These calculated values have been blurred a little, so none is exact.

Estimated ΔE_seg (bulk Si → interface) for boron substituted for germanium or silicon at the interface of Si0.75Ge0.25 grown on Si(001) (1.69 x 10^14 cm^-2) (remark: the alloy is an ordered stand-in) (approximate DFT-HSE06): about -0.1 eV.
For reference, the approximate HSE06 + SOC CBO (AlAs0.1875Sb0.8125 relative to In0.9375Ga0.0625As) for the interface of Ga0.0625In0.9375As with AlSb0.8125As0.1875 grown on InAs(001) is 1.49 eV.
With the approximate DFT-r2SCAN functional, the charge-state transition level (-/0) referenced to the VBM for a Mn–vacancy defect pair (MnGa–VGa) in gallium(III) nitride works out to about 1.5 eV.
Approximate DFT-HSE06 predicts the complex binding energy for neutral pair from neutral constituents (> 0 is attractive) for a P–P defect pair (PTe–PTe) in cadmium telluride (remark: the host may rearrange around P_Te–P_Te(0)) to be about 0.90 eV.
